Within ML-r²SCAN+rVV10, averaged at 300 K, CaBi2O(BO3)2 (space group P6_3/m, No. 176) is found to have a mean hole mass of 1.36 mₑ.

Na3CaMg5Al3P8 (space group P21/m) was studied in ML-r2SCAN, where its static permittivity equals 15.1.

Within ML-r2SCAN, amorphous 56.6In2O3-27.9TiO2-7.4Ga2O3-8.2ZnO (mol%) (remark: a learned potential made the glass) is found to have a static dielectric constant of 17.6.

Within ML-HSE06, Va(P) in Sr3In2P4 (space group Pnnm, No. 58) (remark: further charges may be stable) is found to have a transition level above valence band (+1/0) of 0.98 eV.

Within ML-r²SCAN+rVV10, RbSnSbTe3 (space group P21/m) is found to have a shear modulus of 12.4 GPa.

Within ML-GW (G₀W₀@r²SCAN), Ba2CoWS6 (space group Fm-3m) is found to have a predicted band gap of 0.34 eV.

amorphous Si61As25Sr14 oxide was studied in ML-r2SCAN (remark: a learned potential made the glass), where its static dielectric constant equals 6.06.

monolayer SnO on PtTe was studied in ML-r²SCAN+rVV10 with HSE06 band edges (remark: this method failed a lab check), where its electron barrier equals 2.38 eV.

Within ML-r2SCAN, HSrB5O9 (space group P2_1/c, No. 14) is found to have a mean electron mass of 0.62 electron masses.

1L-BiOBr in contact with Cu3Au(111) was studied in ML-r²SCAN+rVV10 with HSE06 band edges (remark: this method failed a lab check), where its electron barrier equals -0.33 eV.

RbV7Cu42W7 (space group P-3m1, No. 164) was studied in ML-r2SCAN, where its predicted band gap equals 0.00 eV.

SrAgAl (space group P6_3/mmc, No. 194) was studied in ML-r2SCAN, where its plasma frequency equals 4.94 eV.